{"compound": "crystalline Hf3NbN4 on amorphous HfO2", "method": "ML-r2SCAN meta-GGA", "remark": "a learned potential made the glass", "work of adhesion W_ad for rigid separation [J m⁻²]": 2.57}
{"compound": "crystalline HfNbN2 on amorphous HfO2 with 4.5 O/nm² between them", "method": "ML-r2SCAN meta-GGA", "remark": "a learned potential made the glass", "work of adhesion W_ad for rigid separation [J m⁻²]": 5.12}
{"compound": "Zr3Hf deposited on a-Al2O3, interfacial oxygen 2 nm⁻²", "method": "ML-r2SCAN meta-GGA", "remark": "a learned potential made the glass", "work of adhesion W_ad for rigid separation [J m⁻²]": 3.32}
{"compound": "crystalline PdRu deposited on a-HfO2, interfacial oxygen 2 nm⁻²", "method": "ML-r2SCAN meta-GGA", "remark": "a learned potential made the glass", "work of adhesion W_ad for rigid separation [J m⁻²]": 1.83}